Predictions of a model fitted to DFT for materials that may not exist

Task: estimate the ML-r²SCAN result for MgB2 on a SiGe (001) substrate.
Answer: interface energy 0.9 J/m²

Q: What does ML-r²SCAN give for YZn on an AlGaN2 (000-1) substrate?
A: The interface energy is 0.0 J/m².

Q: What does ML-r²SCAN give for Y2Au on an AlGaSb2 (001) substrate?
A: The interface energy is -0.8 J/m².

Q: What does ML-r²SCAN give for TiPt8 on α-Ga2O3(0001)?
A: The interface energy is 1.2 J/m².

Task: estimate the ML-r²SCAN result for Ni2Ge on a SiGe (001) substrate.
Answer: interface energy 0.7 J/m²

Task: estimate the ML-r²SCAN result for HfB2 on diamond(111).
Answer: interface energy 3.9 J/m²

Q: What does ML-r²SCAN give for Mo2C on an AlP (110) substrate?
A: The interface energy is 1.7 J/m².

Q: What does ML-r²SCAN give for LuSi on an InAlAs2 (001) substrate?
A: The interface energy is -0.1 J/m².